Surrogate-model predictions

[ML-predicted HSE06] polar orthorhombic HfO2, Te on O's site next to Y on Hf's site: reaction energy gain for Te_O(+6) + Y_Hf(-1) → Te_O–Y_Hf(+5) = 1.42 eV
[ML-estimated HSE06] diamond-cubic Ge (Fd-3m), V_Ge-Cu_i complex (remark: shallow levels aren't counted): energy of the 0/-1 transition above the valence band top = 0.16 eV
[estimated HSE06] α-quartz SiO2, nearest-neighbour pair of the Li_Si substitutional defect and As occupying one Si site: binding energy (positive if they attract) (Fermi level at mid-gap) = 3.23 eV
[ML-predicted HSE06] bulk 2H-MoS2, Si on Mo's site next to Zr on Mo's site (remark: shallow levels aren't counted): energy of the -1/-2 transition above the valence band top = 0.21 eV
[surrogate HSE06] rock-salt MgO, vacancy-assisted Mn on Mg sites (with V_Mg) in charge state 0: activation energy for migration = 2.76 eV
[estimated HSE06] 4H-SiC, nearest-neighbor pair of Sc replacing a Si atom and Bi replacing a Si atom: equilibrium binding energy at the valence band's top = 0.1 eV
[surrogate HSE06] orthorhombic Si2N2O, extra K atom between lattice sites next to the P_O substitutional defect: energy gain upon P_O(-1) + K_i(-1) → P_O–K_i(-2) = 0.04 eV
[ML-HSE06] ZrO2, La interstitial, q = +3, tetragonal: long-range migration barrier = 2.35 eV
[ML-HSE06] beta-Si3N4 (P63/m), nearest-neighbor pair of the N vacancy and Ba in place of one Si atom (remark: shallow levels aren't counted): ε(+3/+2) referenced to the valence band edge = 0.32 eV
[ML-predicted r2SCAN] bixbyite Sc2O3, Sb_Sc + V_Sc complex carrying total charge -1: diffusion barrier = 2.9 eV
[ML-predicted HSE06] alpha-quartz GeO2 (P3121), 1NN complex of a vacancy left by a missing Ge atom with the W_Ge substitutional defect: fixed-charge binding energy for W_Ge(0) + v_Ge(0) → W_Ge–v_Ge(0) = 3.43 eV
[estimated HSE06] 2H-WSe2, O at a site normally held by Se as a nearest neighbour of substitutional O on the Se site: binding energy, neutral complex from neutral partners = 0.16 eV
[ML-predicted HSE06] tungstenite (WS2) (P63/mmc), C_W-Mo_W complex: defect-pair binding energy for C_W(-2) + Mo_W(0) → C_W–Mo_W(-2) = -0.07 eV
[estimated r2SCAN] TiC (Fm-3m), vacancy-mediated Ta diffusion, rock-salt, on C's site, paired with a vacancy of C: hopping barrier for long-range diffusion = 4.72 eV
[estimated HSE06] hafnon (HfSiO4), substitutional indium on the hafnium sublattice next to substitutional indium on the silicon sublattice: binding energy of the pair in charge state -2 = -0.29 eV
[ML-r2SCAN] cubic BN, Pt atom at an interstitial site in charge state 0: migration barrier = 1.28 eV
[ML-estimated HSE06] hexagonal La2O3 (P-3m1), C on O's site next to interstitial Cl: energy released by the reaction C_O(-2) + Cl_i(-1) → C_O–Cl_i(-3) = 0.13 eV
[ML-HSE06] wurtzite AlN, As on N's site next to Mg on Al's site: charge-conserving binding energy for As_N(+1) + Mg_Al(0) → As_N–Mg_Al(+1) = 1.61 eV
[estimated HSE06] cubic GaSb, nearest-neighbour pair of an interstitial O atom and a single Al atom replacing Ga: energy lowering upon pairing, Al_Ga(0) + O_i(0) → Al_Ga–O_i(0) = 0.27 eV
[estimated HSE06] wurtzite GaN, one Co atom in an interstitial position and an interstitial Ga atom side by side (remark: shallow levels aren't counted): transition level for +4/+2 relative to the VBM = 1.4 eV
[surrogate HSE06] InGaZnO4 (P2/m), V_Ga-O_i pair, an ordered alloy: binding energy (positive if they attract) (Fermi level at the conduction band's bottom) = 0.31 eV
[ML-estimated HSE06] anatase TiO2, As on interstitial sites, q = -1: energy barrier for diffusion (excluding formation) = 1.25 eV
[surrogate HSE06] HfZrO4 (Pc), nearest-neighbor pair of Mg at a Hf site and I substituting for O, an ordered alloy: pair binding energy (I_O(-1) + Mg_Hf(-2) → I_O–Mg_Hf(-3)) = 0.57 eV
[surrogate r2SCAN] Si (Fd-3m), interstitial Ni diffusion, diamond-cubic, charge +1: energy barrier for diffusion (excluding formation) = 0.19 eV